Surrogate-model predictions

| crystal | method | remark | work of separation [J/m²] |
|---|---|---|---|
| Na(110) on CdF2(111) (fluorite structure) | ML-r2SCAN+rVV10 | this method failed a lab check: a work of adhesion's change between two substrates | 2.17 |